ML-DFT (r2SCAN) predicts that Cs2K3NaBi6O12 (C2) has a mean lattice thermal conductivity with one isotope of each element at 300 K by the Boltzmann equation in r2SCAN of 0.79 W/(m K).

ML-hybrid DFT (HSE06) gives amorphous Si0.81Ti0.12Y0.07OxNy (N/(N+O) = 0.31) (remark: a learned potential made the glass) an estimated gap with tail states of 3.26 eV.

ML-DFT (r2SCAN) gives an isolated Fe impurity in elemental lithium (P6/mmm) a heat of solution from its element of 1.01 eV.

ML-r2SCAN+U gives InEr2Co2O8 (R-3) a bulk modulus of 191 GPa.

ML-DFT (r2SCAN) gives Ba2Au2Zn3 (C2/m) an energy of formation of -0.47 eV per atom.

ML-RPBE gives Ga4ZnSn3(1 0 4) surface (P4/mmm) an adsorption energy of O by RPBE of 0.16 eV.

ML-hybrid DFT (HSE06) predicts that zirconium(IV) silicate(1 1 0) surface (I41/a) (from the bulk band edges) has an ionization potential of 8.86 eV.

ML-r2SCAN+rVV10 predicts that MgPt(10-14) surface (P63/mmc) has a work function of 4.15 eV.

ML-DFT (r2SCAN) predicts that Sr2Pt4Al3Si (P-4m2) has an estimated band gap of 0.00 eV.

ML-r2SCAN+rVV10 with HSE06 band edges predicts that Cu3Ge (100) [Pmmn]/SrMg2N2 (0001) [P-3m1] (remark: this method failed a lab check) has an electron barrier of 1.97 eV.

ML-DFT (r2SCAN) gives Sc6Hf15N19 (P-3) a bulk modulus of 245 GPa.

ML-DFT (r2SCAN) gives Ac4Al9Te18S2(1 0 0) surface (P21/c) an ionization potential of 4.99 eV.